Properties predicted by machine learning for materials that may not exist (not first-principles results)

Within ML-r²SCAN with HSE06's shift, amorphous W53La28Si14Al5 oxynitride with 50% N (remark: a learned potential made the glass; this method failed a lab check) is found to have a predicted Tauc gap of 3.27 eV.
Within ML-r²SCAN+rVV10, amorphous Ge26Te47S27 (remark: a learned potential made the glass) is found to have a Young's modulus of 19.2 GPa.
Within ML-r2SCAN, amorphous Ca0.23W0.14Sn0.14Ge0.49 (remark: a learned potential made the glass; the modulus is about 15% above a fully relaxed glass's) is found to have a Young's modulus of 59 GPa.
amorphous In17Ge13Te24Se46 was studied in ML-r²SCAN+rVV10 (remark: a learned potential made the glass), where its Young's modulus equals 22.7 GPa.